The (010) surface of BaCuSn2 (Cmmm) was studied in ML-RPBE, where its adsorption energy of H by RPBE equals 0.12 eV. Within an ML model of the study of adsorption in HSE06+D4 (starting from r²SCAN's structures), Ti$_{2}$MgN$_{2}$(110) surface (P4/nmm) is found to have an adsorption energy of F by HSE06+D4 of -2.59 eV. Co$_{3}$SrB$_{2}$(10$\bar{1}$1) surface (P6/mmm) was studied in ML-RPBE, where its adsorption energy of N by RPBE equals -0.90 eV. Within ML-RPBE, BeTiTe(102) surface (P4/nmm) is found to have an adsorption energy of N by RPBE of -1.52 eV. Within an ML model of the study of adsorption in HSE06 (starting from r²SCAN's structures), the (111) surface of Ga7C (Fmm2) is found to have an adsorption energy of N by HSE06 of 0.14 eV. Within an ML model of the study of adsorption in HSE06 (starting from r²SCAN's structures), Zr$_{2}$Se(0001) surface (P6$_{3}$/mmc) is found to have an adsorption energy of Cl by HSE06 of -2.62 eV. Within an ML model of the study of adsorption in HSE06+D4 (starting from r²SCAN's structures), Al$_{3}$Ru$_{4}$B$_{2}$(110) surface (P4/mmm) is found to have an adsorption energy of H by HSE06+D4 of -0.91 eV. Within ML-RPBE, PtCo$_{2}$Tc(221) surface (Cmcm) is found to have an adsorption energy of CO by RPBE of -1.66 eV. Within an ML model of the study of adsorption in HSE06+D4 (starting from r²SCAN's structures), ZnSr$_{3}$N(100) surface (Pm$\bar{3}$m) is found to have an adsorption energy of O by HSE06+D4 of -2.21 eV. Within ML-RPBE, Pt$_{2}$S$_{3}$(0001) surface (R$\bar{3}$m) is found to have an adsorption energy of OOH by RPBE of 4.80 eV. Ta$_{5}$ScHf$_{3}$Si$_{5}$S$_{4}$(20$\bar{1}$) surface (C2) was studied in an ML model of the study of adsorption in HSE06 (starting from r²SCAN's structures), where its adsorption energy of O by HSE06 equals -1.42 eV. Ti$_{3}$YN$_{4}$(211) surface (Pm$\bar{3}$m) was studied in ML-RPBE, where its adsorption energy of OH by RPBE equals -1.65 eV. Pd$_{3}$YbB(111) surface (Pm$\bar{3}$m) was studied in ML-RPBE, where its adsorption energy of N by RPBE equals -0.14 eV. Ta$_{6}$CrB$_{6}$Mo$_{2}$(130) surface (I4/m) was studied in an ML model of the study of adsorption in HSE06 (starting from r²SCAN's structures), where its adsorption energy of OH by HSE06 equals -1.87 eV. Within ML-BEEF-vdW, on RPBE's structures, the (001) surface of HfZr4N4 (I4/m) is found to have an adsorption energy of CO by BEEF-vdW of -3.06 eV. Al$_{2}$SrO$_{4}$(0001) surface (P$\bar{3}$1m) was studied in an ML model of the study of adsorption in HSE06 (starting from r²SCAN's structures), where its adsorption energy of F by HSE06 equals 1.18 eV. Cr$_{6}$O$_{7}$(100) surface (P$\bar{1}$) was studied in ML-RPBE, where its adsorption energy of OH by RPBE equals -0.60 eV. Within ML-DFT (r2SCAN), AlPdLa(100) surface (Pbcm) is found to have an adsorption energy of CO by r2SCAN of -1.77 eV. The (100) surface of Rb3Be2AgSn2Te2O6 (I-4) was studied in ML-RPBE, where its adsorption energy of H by RPBE equals 0.01 eV. Within an ML model of the study of adsorption in HSE06+D4 (starting from r²SCAN+rVV10's structures), La$_{6}$Cu$_{5}$(123) surface (Immm) is found to have an adsorption energy of CO by HSE06+D4 of -2.43 eV. CrZn$_{2}$Zr$_{12}$N$_{3}$(0001) surface (R$\bar{3}$) was studied in ML-DFT (r2SCAN), where its adsorption energy of Cl by r2SCAN equals -3.17 eV. Within an ML model of the study of adsorption in HSE06 (starting from r²SCAN's structures), AlRbSi(001) surface (P4/nmm) is found to have an adsorption energy of H by HSE06 of 0.25 eV. Within ML-RPBE, the (110) surface of HfTiRh2 (Fm-3m) is found to have an adsorption energy of S by RPBE of -2.60 eV. Within ML-RPBE, Ni$_{2}$Fe$_{5}$(11$\bar{2}$0) surface (R$\bar{3}$m) is found to have an adsorption energy of N by RPBE of -0.72 eV.